Machine-learning estimates, not calculations

Formula & Method & Remark & Work of separation [J/m^2] \\
\hline
Ca$_2$ZnN$_2$(001) [I4/mmm] covered by PaAs$_2$(001) [P4/nmm] & ML-estimated r2SCAN+rVV10 & this method failed a lab check: work of separation & 0.63 \\
Rh(001)/LiTaO$_3$(11−20) (lithium niobate type) interface & ML-estimated r2SCAN+rVV10 & this method failed a lab check: a work of adhesion's change between two substrates & 1.66 \\
Cs$_2$HgO$_2$(110) [I4/mmm] covered by HfO$_2$(111) [Fm-3m] & ML-estimated r2SCAN+rVV10 & - & 0.76 \\
Ti$_3$SiC$_2$(0001) [P6$_3$/mmc] covered by YMg(110) [Pm-3m] & ML-estimated r2SCAN+rVV10 & - & 3.23 \\
SnO$_2$(100) [P4$_2$/mnm] covered by CuRhO$_2$(01-12) [R-3m] & ML-estimated r2SCAN+rVV10 & - & 1.18 \\
NbSe$_2$(0001) [P6$_3$/mmc] covered by Li(110) [Im-3m] & ML-estimated r2SCAN+rVV10 & - & 2.2 \\
ThP(100) [Fm-3m] covered by TmMg(110) [Pm-3m] & ML-estimated r2SCAN+rVV10 & - & 1.77 \\
Pnma CoB(001) on P63/mmc Ti2AlN(0001) & ML-estimated r2SCAN+rVV10 & - & 6.4 \\
P63/mmc Ti2AlN(0001) on Fdd2 PtF4(010) & ML-estimated r2SCAN+rVV10 & this method failed a lab check: work of separation & 7.19 \\
Sr$_3$As$_4$(010) [Fdd2] covered by V$_2$O$_5$(001) [P2$_1$/m] & ML-estimated r2SCAN+rVV10 & - & 1.54 \\
K$_2$PtS$_2$(011) [Immm] covered by Zn(0001) [P6$_3$/mmc] & ML-estimated r2SCAN+rVV10 & this method failed a lab check: work of separation & 0.57 \\
FeP$_2$(101) [Pnnm] covered by PbClF(001) [P4/nmm] & ML-estimated r2SCAN+rVV10 & - & 0.59 \\
Pbcn V2C(010) on R-3c FeBO3(10-11) & ML-estimated r2SCAN+rVV10 & this method failed a lab check: work of separation & 2.99 \\
CoAl(110)/LaOCl(001) (matlockite type) interface & ML-estimated r2SCAN+rVV10 & this method failed a lab check: a work of adhesion's change between two substrates & 0.42 \\
GdGaO$_3$(001) [Pnma] covered by Ta$_2$GaC(0001) [P6$_3$/mmc] & ML-estimated r2SCAN+rVV10 & this method failed a lab check: work of separation & 2.91 \\
ZnCl$_2$(100) [Pna2$_1$] covered by CaWO$_4$(101) [I4$_1$/a] & ML-estimated r2SCAN+rVV10 & - & 0.83 \\